Machine-learning estimates, not calculations

Calculations on cubic GaP(110) with an orthorhombic Ir2Si(001) overlayer with ML-estimated r2SCAN+rVV10 (remark: this method failed a lab check: work of separation) yield a work of separation of 2.7 J/m².

With ML-estimated r2SCAN+rVV10, we obtain for SiO2(100) [P4_12_12] with a body-centered tetragonal In(110) overlayer (remark: this method failed a lab check: work of separation) a work of separation of 1.7 J/m².

With ML-estimated r2SCAN+rVV10, we obtain for trigonal CaO2H2(0001) with a 4H SiC(0001)B overlayer a work of separation of 4 J/m².

Calculations on cubic RhSi(111) with a cubic V3Sb(111) overlayer with ML-estimated r2SCAN+rVV10 yield a work of separation of 4.9 J/m².

With ML-estimated r2SCAN+rVV10, we obtain for hexagonal ScB2(11-20) with a hexagonal Zn(0001) overlayer a work of separation of 2.7 J/m².

Calculations on P63/mmc Be(10-10) on Pnma ZrGe(001) with ML-estimated r2SCAN+rVV10 yield a work of separation of 2.5 J/m².

Calculations on hexagonal NbB2(10-11) with a cubic MgPd(111) overlayer with ML-estimated r2SCAN+rVV10 yield a work of separation of 2.6 J/m².

Calculations on rhombohedral Sr2NI(10-14) with a tetragonal Hf5Te4(110) overlayer with ML-estimated r2SCAN+rVV10 (remark: this method failed a lab check: work of separation) yield a work of separation of 0.6 J/m².

With ML-estimated r2SCAN+rVV10, we obtain for tetragonal TaAs(101) with a hexagonal Tc(10-11) overlayer a work of separation of 4.5 J/m².

With ML-estimated r2SCAN+rVV10, we obtain for c-BN(110) with a tetragonal CuBSe2(101) overlayer a work of separation of 0.6 J/m².

Calculations on Pd(001) in contact with Sb2O3(100) (valentinite type) with ML-estimated r2SCAN+rVV10 (remark: this method failed a lab check: a work of adhesion's change between two substrates) yield a work of separation of 0.9 J/m².

With ML-estimated r2SCAN+rVV10, we obtain for hexagonal GaN(11-20) with a monoclinic NiPS3(001) overlayer a work of separation of 0.4 J/m².

With ML-estimated r2SCAN+rVV10, we obtain for V(110) in contact with Hf-ended HfB2(0001) (aluminium diboride type) (remark: this method has passed no lab check, and failed one on pairs that react) a work of separation of 4.7 J/m².

Calculations on cubic Fe(110) with a cubic LaRu2(100) overlayer with ML-estimated r2SCAN+rVV10 yield a work of separation of 3.6 J/m².

With ML-estimated r2SCAN+rVV10, we obtain for trigonal ZrTe2(0001) with a cubic RhSi(111) overlayer a work of separation of 1.5 J/m².

With ML-estimated r2SCAN+rVV10, we obtain for hexagonal Hf(0001) with a tetragonal TiAl3(001) overlayer a work of separation of 4.2 J/m².

With ML-estimated r2SCAN+rVV10, we obtain for L12 NbRh3(100) with a cubic ZrB12(100) overlayer a work of separation of 5.2 J/m².

With ML-estimated r2SCAN+rVV10, we obtain for spinel ZnAl2S4(100) with a tetragonal K2PdCl4(001) overlayer a work of separation of 0.3 J/m².

With ML-estimated r2SCAN+rVV10, we obtain for tetragonal La2O2Te(103) with a cubic TaC(100) overlayer (remark: this method failed a lab check: work of separation) a work of separation of 1.1 J/m².

Calculations on cubic LaPt2(111) with a L12 NbIr3(111) overlayer with ML-estimated r2SCAN+rVV10 yield a work of separation of 3.8 J/m².

Calculations on Co(0001) in contact with MoO2(100) (tugarinovite type) with ML-estimated r2SCAN+rVV10 (remark: this method has passed no lab check, and failed one on pairs that react) yield a work of separation of 2.1 J/m².

Calculations on monoclinic HgCdO2(11-1) with a scheelite-type ZrGeO4(001) overlayer with ML-estimated r2SCAN+rVV10 yield a work of separation of 1 J/m².

Calculations on cubic HfRu(110) with an orthorhombic Pd3S(001) overlayer with ML-estimated r2SCAN+rVV10 yield a work of separation of 3.4 J/m².

Calculations on tetragonal Sn(110) with a tetragonal NbP(101) overlayer with ML-estimated r2SCAN+rVV10 yield a work of separation of 2 J/m².

Calculations on Co(0001) in contact with PtCoO2(11−20) (delafossite type) with ML-estimated r2SCAN+rVV10 (remark: this method has passed no lab check, and failed one on pairs that react) yield a work of separation of 3.1 J/m².

With ML-estimated r2SCAN+rVV10, we obtain for orthorhombic LaGaO3(001) with a hexagonal Ta2AlC(0001) overlayer (remark: this method failed a lab check: work of separation) a work of separation of 2.9 J/m².

Calculations on pyrochlore Gd2Sn2O7(110) with a cubic Si(110) overlayer with ML-estimated r2SCAN+rVV10 yield a work of separation of 1.6 J/m².

With ML-estimated r2SCAN+rVV10, we obtain for MoSi2-type OsAl2(001) with a cubic K2SnCl6(100) overlayer a work of separation of 0.4 J/m².

With ML-estimated r2SCAN+rVV10, we obtain for tetragonal SnF4(001) with a cubic TiN(100) overlayer (remark: this method failed a lab check: work of separation) a work of separation of 1.1 J/m².

Calculations on pyrochlore Ca2Nb2O7(110) with a tetragonal LaOF(100) overlayer with ML-estimated r2SCAN+rVV10 yield a work of separation of 1.1 J/m².

Calculations on rhombohedral NaLuS2(0001) with an orthorhombic YGe3(010) overlayer with ML-estimated r2SCAN+rVV10 (remark: this method failed a lab check: work of separation) yield a work of separation of 0.5 J/m².

With ML-estimated r2SCAN+rVV10, we obtain for cubic GeTe(100) with an orthorhombic Cu3Sn(021) overlayer (remark: this method failed a lab check: work of separation) a work of separation of 1 J/m².